A fitted model's guesses for real and hypothetical materials.

When HfC (110) with a TiN (001) overlayer is calculated with ML-r²SCAN+rVV10, the film–substrate separation is 2.15 Å.
When CaAgRbBr4 in P21/m, No. 11 is calculated with ML-r²SCAN with spin–orbit coupling, the conduction band spin-splitting energy is 0.0 meV.
We ran ML-r²SCAN on Ti12CrMoPt10 in Immm and found that its R at λ = 650 nm is 58.3 %.
We ran ML-r²SCAN on a neutral vacant Nb site in niobium pentoxide in C2/c, No. 15 (niobium chemical potential at its upper limit) and found that its formation energy without structural relaxation is 19.1 eV.
When Gd3Al5O12 in Ia-3d is calculated with ML-r²SCAN, the B/G ratio is 1.71.
We ran ML-r²SCAN+rVV10 on NaNd12FeTe18Pd in R3, No. 146 and found that its elastic constant C44 is 23.6 GPa.
We ran ML-r²SCAN on LaCa2Ba8 in C2/m, No. 12 and found that its Debye temperature θ_D is 117 K.
When DyAc3O6 in R-3, No. 148 is calculated with ML-HSE (remark: 4f levels left out), the predicted minimum vertical gap between the valence and conduction bands is 4.81 eV.
We ran ML-r²SCAN on LiPd2O4 in I41/amd and found that its imaginary part of the dielectric constant at a wavelength of 633 nm is 4.9.
We ran ML-r²SCAN on Pt3Ni5Fe4Ga5Zn in Immm, No. 71 and found that its ρλ along the worst axis is 19.6 ×10⁻¹⁶ Ω m².
When VCrSc2O6 in R3, No. 146 is calculated with ML-r²SCAN+U, the net magnetic moment μ is 0.010 μB per atom.
When Fe13MnYLi2P9 in Pmmn, No. 59 is calculated with ML-r²SCAN, the absorptive part ε_2 of the interband dielectric function averaged from 800 to 2500 nm is 34.3.
We ran ML-r²SCAN on Nb2SbS in R3m and found that its L* (CIELAB colour) is 77.2.
When CrFe8O15 in P1 is calculated with ML-r²SCAN+U and HSE06, the largest squared electromechanical coupling factor for thickness-shear vibration is 1.2 %.
When Ca3P6O6N8 in P-3 is calculated with ML-r²SCAN shifted to the HSE06 gap, the Abbe's number is 51.8.
When barium hydride fluoride in P4/nmm, No. 129 is calculated with ML-r²SCAN, the predicted direct band gap deformation potential ∂E_g,dir/∂ln V is 1.38 eV.